Output of a DFT surrogate

Y6RhP2S3 (Cmc21); ML-DFT (r2SCAN); intrinsic resistivity at 300 K 75 μΩ cm